Machine-learning estimates, not calculations

ruthenium dioxide (100) covered by Ta₂GaC (0001) / ML-estimated r2SCAN+rVV10 / interface separation energy 5.28 J/m^2
cesium peroxide (011) covered by magnesium silicon nitride (100) / ML-estimated r2SCAN+rVV10 / interface separation energy 0.63 J/m^2
copper tantalum selenide (100) covered by strontium manganite (100) / ML-estimated r2SCAN+rVV10 / interface separation energy 1.13 J/m^2
F-43m InAs(111)A on R-3m Bi2Te3(0001) / ML-estimated r2SCAN+rVV10 / interface separation energy 0.47 J/m^2
PdCoO₂ (011̄2) covered by Hf₃Si₂ (110) / ML-estimated r2SCAN+rVV10 / interface separation energy 4.05 J/m^2
tantalum diboride (101̄1) covered by titanium disilicide (010) [Fddd] / ML-estimated r2SCAN+rVV10 / interface separation energy 2.67 J/m^2
MgAu (110) covered by TaRu (110) / ML-estimated r2SCAN+rVV10 / interface separation energy 3.22 J/m^2
P-3m1 HfTe2(0001) on P-6m2 NbN(10-10) / ML-estimated r2SCAN+rVV10 / interface separation energy 0.45 J/m^2